At the ML-HSE06 level, Ga2Te5 [P21/c] shows a predicted electronic band gap of 1.31 eV. At the ML-r2SCAN+rVV10 level, the monolayer WSi2N4/Rh(100) interface shows a rigid work of separation of 0.60 J m-2. According to ML-HSE06, HfTaCl4 [C2/m] has a predicted electronic band gap of 1.01 eV. At the ML model of a dielectric-dependent hybrid + spin-orbit coupling level, the LaScxIn1−xO3 (x = 0.25)/KTaO3 heterojunction, (001) orientation, at the in-plane lattice constant of PrScO3 (remark: this method failed a lab check) shows a conduction band discontinuity ΔE_c (positive if higher in KTaO3) of -1.97 eV. At the ML-r²SCAN level, Mg9Y3Ge2N13 [#107] (remark: without LO-TO splitting) shows a maximum zone-center phonon frequency (no LO-TO splitting) of 881 cm^-1. At the ML-HSE06 level, HSbF6 (10-14) [#148] (from the bulk band edges) shows an ionization energy of 12.06 eV. At the ML-r2SCAN with HSE06 band edges level, Ti3Pt5 on diamond(001) (remark: this method failed a lab check) shows an electron barrier height of 4.04 eV. At the ML-HSE06 + spin-orbit coupling level, the InxGa1−xAs (x = 0.75)/InxAl1−xSb (x = 0.1875) heterojunction, (001) orientation, at the in-plane lattice constant of GaSb (remark: this method failed a lab check) shows a conduction band discontinuity ΔE_c (positive if higher in In0.1875Al0.8125Sb) of 1.38 eV.